Surrogate-model predictions

film of R-3m RbTmO2(10-14) on R-3m Ba3Nb2O8(01-12) by ML-estimated r2SCAN+rVV10 => work of separation 0.7 J m-2
film of Cmcm TiSi2(010) on Pm-3m HoRh(100) by ML-estimated r2SCAN+rVV10 => work of separation 4.5 J m-2
La(111) on ZnO(10−10) (wurtzite structure) by ML-estimated r2SCAN+rVV10 (remark: this method failed a lab check: a work of adhesion's change between two substrates) => work of separation 2.1 J m-2
Pnma Co2Si(001) on P63/mmc MoSe2(0001) by ML-estimated r2SCAN+rVV10 (remark: this method failed a lab check: work of separation) => work of separation 0.9 J m-2
film of P63/mmc Pt2Si3(10-10) on Im-3m Ta(110) by ML-estimated r2SCAN+rVV10 => work of separation 3.9 J m-2
film of Pm-3m LaPb3(100) on Fm-3m ScN(100) by ML-estimated r2SCAN+rVV10 (remark: this method failed a lab check: work of separation) => work of separation 0.9 J m-2
film of Fm-3m Cu(110) on Pnna GeAsSe(001) by ML-estimated r2SCAN+rVV10 (remark: this method failed a lab check: work of separation) => work of separation 1.1 J m-2
film of Pnma IrGe(011) on Pm-3m TbHg(100) by ML-estimated r2SCAN+rVV10 => work of separation 3.5 J m-2
Rh(001)/CoSi2(111) interface by ML-estimated r2SCAN+rVV10 (remark: this method has passed no lab check, and failed one on pairs that react) => work of separation 4.9 J m-2
film of P63/mmc Hf(10-10) on Fm-3m CeO2(111) by ML-estimated r2SCAN+rVV10 (remark: this method failed a lab check: work of separation) => work of separation 2.9 J m-2
film of P63/m Nb3Se4(10-10) on P41212 SiO2(001) by ML-estimated r2SCAN+rVV10 (remark: this method failed a lab check: work of separation) => work of separation 1.4 J m-2
film of Pm-3m HfIr3(100) on F-43m ZrCoBi(100) by ML-estimated r2SCAN+rVV10 (remark: this method failed a lab check: work of separation) => work of separation 4 J m-2
film of Fm-3m LaTe(100) on R-3 Mo3Te4(10-11) by ML-estimated r2SCAN+rVV10 => work of separation 1.3 J m-2
I4/mcm Cr5B3(112) on Im-3m Fe(110) by ML-estimated r2SCAN+rVV10 => work of separation 5.3 J m-2
film of Pm-3m Pd3Sn(111) on Pm-3n W(110) by ML-estimated r2SCAN+rVV10 => work of separation 4.1 J m-2
Zr(0001)/MoN-terminated MoN(11−20) interface by ML-estimated r2SCAN+rVV10 (remark: this method has passed no lab check, and failed one on pairs that react) => work of separation 4.5 J m-2